Machine-learning estimates, not calculations

[ML-estimated r2SCAN+rVV10] LiGaO₂(100) (β-NaFeO2 structure)/Y(0001) interface (remark: this method failed a lab check: a work of adhesion's change between two substrates): work of separation = 2.7 J/m²
[ML-estimated r2SCAN+rVV10] film of BaNbO₃(100) on tetragonal PbTiO₃(100) (remark: this method failed a lab check: work of separation): work of separation = 2.88 J/m²
[ML-estimated r2SCAN+rVV10] NaTaO₃(010) (orthorhombic perovskite structure)/Sr(001) interface (remark: this method failed a lab check: a work of adhesion's change between two substrates): work of separation = 0.96 J/m²
[ML-estimated r2SCAN+rVV10] film of Dy(101̄1) on Co₂Al₉(101): work of separation = 2.93 J/m²
[ML-estimated r2SCAN+rVV10] film of Tb(0001) on Pr₂O₂S(0001) (remark: this method failed a lab check: work of separation): work of separation = 1.95 J/m²
[ML-estimated r2SCAN+rVV10] film of LaLuO₃(100) on MoSe₂(0001): work of separation = 0.46 J/m²
[ML-estimated r2SCAN+rVV10] Ti₂N(101) (anti-rutile structure)/NiAl(110) interface (remark: this method has passed no lab check, and failed one on pairs that react): work of separation = 2.76 J/m²
[ML-estimated r2SCAN+rVV10] TiC(110) (rock salt structure)/Pt₃Sn(111) interface (remark: this method has passed no lab check, and failed one on pairs that react): work of separation = 3.82 J/m²